Q: What does ML-r²SCAN with hybrid band edges give for amorphous Tm0.9Si0.1O1.55 on Ge (remark: a learned potential made the glass; this method failed a lab check; 4f levels left out)?
A: The conduction-band offset ΔE_c (insulator relative to the semiconductor) is 2.86 eV.

Q: What does ML-r²SCAN with hybrid band edges give for single-layer WSe2 with an a-Sm0.9Zr0.1O1.55 overlayer (remark: a learned potential made the glass; this method failed a lab check; 4f levels left out)?
A: The conduction-band offset ΔE_c (insulator relative to the semiconductor) is 2.54 eV.

Q: What does ML-r²SCAN with hybrid band edges give for 4H-SiC with an a-Ge2Sc2O7 overlayer (remark: a learned potential made the glass; this method failed a lab check)?
A: The conduction-band offset ΔE_c (insulator relative to the semiconductor) is 0.47 eV.

Q: What does ML-r²SCAN with hybrid band edges give for GaN with an a-Nb0.8Pr0.2O2.3 overlayer (remark: a learned potential made the glass; this method failed a lab check; 4f levels left out)?
A: The conduction-band offset ΔE_c (insulator relative to the semiconductor) is 1.02 eV.

Q: What does ML-r²SCAN with hybrid band edges give for GaN with an a-Si0.9Dy0.1O1.95 overlayer (remark: a learned potential made the glass; this method failed a lab check; 4f levels left out)?
A: The conduction-band offset ΔE_c (insulator relative to the semiconductor) is 3.78 eV.

Q: What does ML-r²SCAN with hybrid band edges give for single-layer WSe2 with an a-Sm0.6P0.4O1.16N0.5 overlayer (remark: a learned potential made the glass; this method failed a lab check; 4f levels left out)?
A: The conduction-band offset ΔE_c (insulator relative to the semiconductor) is 2.35 eV.

Q: What does ML-r²SCAN with hybrid band edges give for single-layer MoSe2 with an a-B0.8Hf0.2O1.6 overlayer (remark: a learned potential made the glass; this method failed a lab check)?
A: The conduction-band offset ΔE_c (insulator relative to the semiconductor) is 2.65 eV.

Task: estimate the ML-r²SCAN with hybrid band edges result for amorphous Mg2Nd2O5 on monolayer WSe2 (remark: a learned potential made the glass; this method failed a lab check; 4f levels left out).
Answer: conduction-band offset ΔE_c (insulator relative to the semiconductor) 2.72 eV

Task: estimate the ML-r²SCAN with hybrid band edges result for GaN with an a-Nb0.9Ta0.1O2.5 overlayer (remark: a learned potential made the glass; this method failed a lab check).
Answer: conduction-band offset ΔE_c (insulator relative to the semiconductor) 0.78 eV

Q: What does ML-r²SCAN with hybrid band edges give for SiGe with an a-Hf0.8Si0.2O1.45N0.36 overlayer (remark: a learned potential made the glass; this method failed a lab check)?
A: The conduction-band offset ΔE_c (insulator relative to the semiconductor) is 1.81 eV.

Task: estimate the ML-r²SCAN with hybrid band edges result for 4H-SiC with an a-Zn0.6Sc0.4O1.2 overlayer (remark: a learned potential made the glass; this method failed a lab check).
Answer: conduction-band offset ΔE_c (insulator relative to the semiconductor) -0.79 eV

Task: estimate the ML-r²SCAN with hybrid band edges result for GaN with an a-Tb0.7Ta0.3O1.8 overlayer (remark: a learned potential made the glass; this method failed a lab check; 4f levels left out).
Answer: conduction-band offset ΔE_c (insulator relative to the semiconductor) 1.62 eV

Task: estimate the ML-r²SCAN with hybrid band edges result for amorphous Al0.7Nb0.3O1.8 on SiGe3 (remark: a learned potential made the glass; this method failed a lab check).
Answer: conduction-band offset ΔE_c (insulator relative to the semiconductor) 1.45 eV

Task: estimate the ML-r²SCAN with hybrid band edges result for amorphous Al0.8La0.2O1.5 on monolayer MoS2 (remark: a learned potential made the glass; this method failed a lab check).
Answer: conduction-band offset ΔE_c (insulator relative to the semiconductor) 2.84 eV

Task: estimate the ML-r²SCAN with hybrid band edges result for amorphous TaYO4 on Ge (remark: a learned potential made the glass; this method failed a lab check).
Answer: conduction-band offset ΔE_c (insulator relative to the semiconductor) 2.25 eV

Task: estimate the ML-r²SCAN with hybrid band edges result for Si with an a-Y0.7Si0.3O1.65 overlayer (remark: a learned potential made the glass; this method failed a lab check).
Answer: conduction-band offset ΔE_c (insulator relative to the semiconductor) 2.03 eV

Q: What does ML-r²SCAN with hybrid band edges give for amorphous Si0.6Nb0.4O1.6N0.4 on GaN (remark: a learned potential made the glass; this method failed a lab check)?
A: The conduction-band offset ΔE_c (insulator relative to the semiconductor) is 1.32 eV.

Task: estimate the ML-r²SCAN with hybrid band edges result for amorphous Y0.9Ca0.1O1.45 on Ge (remark: a learned potential made the glass; this method failed a lab check).
Answer: conduction-band offset ΔE_c (insulator relative to the semiconductor) 2.43 eV

Q: What does ML-r²SCAN with hybrid band edges give for Si3Ge with an a-Hf0.7Ge0.3O2 overlayer (remark: a learned potential made the glass; this method failed a lab check)?
A: The conduction-band offset ΔE_c (insulator relative to the semiconductor) is 1.62 eV.

Q: What does ML-r²SCAN with hybrid band edges give for GaN with an a-Lu0.6Sc0.4O1.5 overlayer (remark: a learned potential made the glass; this method failed a lab check)?
A: The conduction-band offset ΔE_c (insulator relative to the semiconductor) is 1.54 eV.

Q: What does ML-r²SCAN with hybrid band edges give for amorphous GeO2 on SiGe (remark: a learned potential made the glass; this method failed a lab check)?
A: The conduction-band offset ΔE_c (insulator relative to the semiconductor) is 0.92 eV.

Q: What does ML-r²SCAN with hybrid band edges give for InGaAs2 with an a-Lu0.8Ta0.2O1.7 overlayer (remark: a learned potential made the glass; this method failed a lab check)?
A: The conduction-band offset ΔE_c (insulator relative to the semiconductor) is 2.80 eV.

Task: estimate the ML-r²SCAN with hybrid band edges result for GaN with an a-Mg0.6Ca0.4O overlayer (remark: a learned potential made the glass; this method failed a lab check).
Answer: conduction-band offset ΔE_c (insulator relative to the semiconductor) 1.02 eV

Task: estimate the ML-r²SCAN with hybrid band edges result for single-layer MoTe2 with an a-Al0.9Y0.1O1.5 overlayer (remark: a learned potential made the glass; this method failed a lab check).
Answer: conduction-band offset ΔE_c (insulator relative to the semiconductor) 1.64 eV

Q: What does ML-r²SCAN with hybrid band edges give for 4H-SiC with an a-Zr0.7Ti0.3O2 overlayer (remark: a learned potential made the glass; this method failed a lab check)?
A: The conduction-band offset ΔE_c (insulator relative to the semiconductor) is -0.04 eV.

Q: What does ML-r²SCAN with hybrid band edges give for single-layer WS2 with an a-ZrO2 overlayer (remark: a learned potential made the glass; this method failed a lab check)?
A: The conduction-band offset ΔE_c (insulator relative to the semiconductor) is 1.41 eV.

Q: What does ML-r²SCAN with hybrid band edges give for 4H-SiC with an a-Tm0.8Ta0.2O1.7 overlayer (remark: a learned potential made the glass; this method failed a lab check; 4f levels left out)?
A: The conduction-band offset ΔE_c (insulator relative to the semiconductor) is 0.31 eV.

Task: estimate the ML-r²SCAN with hybrid band edges result for Si with an a-Zr0.6Hf0.4O1.22N0.52 overlayer (remark: a learned potential made the glass; this method failed a lab check).
Answer: conduction-band offset ΔE_c (insulator relative to the semiconductor) 0.70 eV

Q: What does ML-r²SCAN with hybrid band edges give for amorphous Ti0.6Si0.4O2 on SiGe3 (remark: a learned potential made the glass; this method failed a lab check)?
A: The conduction-band offset ΔE_c (insulator relative to the semiconductor) is 1.40 eV.

Q: What does ML-r²SCAN with hybrid band edges give for Si with an a-Ta0.7Si0.3O1.43N0.61 overlayer (remark: a learned potential made the glass; this method failed a lab check)?
A: The conduction-band offset ΔE_c (insulator relative to the semiconductor) is 0.44 eV.

Task: estimate the ML-r²SCAN with hybrid band edges, after melting in r²SCAN result for SiGe with an a-Al2O3 overlayer (remark: this method failed a lab check).
Answer: conduction-band offset ΔE_c (insulator relative to the semiconductor) 2.07 eV

Q: What does ML-r²SCAN with hybrid band edges give for amorphous Hf0.8Ge0.2O2 on 4H-SiC (remark: a learned potential made the glass; this method failed a lab check)?
A: The conduction-band offset ΔE_c (insulator relative to the semiconductor) is 0.89 eV.